B₂C₂Sr(103) surface in I4/mcm, from the bulk band edges
functional: ML-DFT-r2SCAN
ionization potential: 3.53 eV

BaO₆ScYZr(101̄1) surface in R3, from the bulk band edges
functional: ML-DFT-HSE06
ionization potential: 5.94 eV

LaO₂(100) surface in Pna2₁, from the bulk band edges
functional: ML-DFT-r2SCAN
ionization potential: 4.88 eV

ordered Cs₀.₅Rb₀.₅TiAsO₅(100) surface in P1̄, from the bulk band edges
functional: ML-DFT-r2SCAN
ionization potential: 6.54 eV

C₂CuN₂S₂(011̄) surface in P1̄, from the bulk band edges
functional: ML-DFT-HSE06
ionization potential: 7.03 eV

C₇H₈O₅(110) surface in Pmn2₁, from the bulk band edges
functional: ML-DFT-HSE06
ionization potential: 7.01 eV

C₇H₃ClN₄(111̄) surface in P2₁/c, from the bulk band edges
functional: ML-DFT-HSE06
ionization potential: 6.94 eV

KMnF3 in Pm-3m, (210) surface, from the bulk band edges
functional: ML-r2SCAN+U
ionization potential: 4.64 eV